# Neural-network predictions for materials that may not exist

Task: estimate the ML-HSE06+SOC result for the junction between In$_x$Al$_{1-x}$As (x = 0.3125) and In$_{0.3125}$Al$_{0.6875}$As$_{0.9375}$Sb$_{0.0625}$ on InAs$_{0.8125}$P$_{0.1875}$(001) (remark: this method failed a lab check).
Answer: conduction band lineup (In$_{0.3125}$Al$_{0.6875}$As$_{0.9375}$Sb$_{0.0625}$ measured from In$_{0.3125}$Al$_{0.6875}$As) -0.03 eV